Surrogate-model predictions

compound & system & functional & binding energy associated with Re_Hf(+1) + Li_i(+1) → Re_Hf–Li_i(+2) [eV] \\
\hline
monoclinic HfO2 & Re_Hf-Li_i complex & ML-HSE06 & -0.08 \\